Estimated by a model fitted to DFT

When substitutional Mn on the W sublattice paired with Zn at a W site in 2H-WSe2 is calculated with surrogate HSE06, the binding energy (positive if they attract) (Mn_W(+1) + Zn_W(-1) → Mn_W–Zn_W(0)) is 0.67 eV.
When substitutional I on the O sublattice diffusing with a O vacancy in the -1 charge state in HfO2 (monoclinic) is calculated with surrogate HSE06, the migration barrier is 3.61 eV.